Surrogate-model predictions

estimated HSE06 gives the complex formed by chlorine substituting for carbon and nitrogen substituting for carbon (Cl_C–N_C) in 3C-SiC (remark: shallow levels aren't counted) a double donor level (+2/+1) below E_c of 0.28 eV.